Properties predicted by machine learning for possibly hypothetical materials (not simulated directly)

| Crystal | Method | Remark | Ec − EF at the interface [eV] |
|---|---|---|---|
| trigonal Ta2C(10-10)/cubic CaS(100) Schottky contact | ML-r2SCAN+rVV10 with HSE06 band edges | this method failed a lab check | 0.36 |
| tetragonal Nb4O5(100)/tetragonal CaWO4(001) Schottky contact | ML-r2SCAN+rVV10 with HSE06 band edges | this method failed a lab check | 1.11 |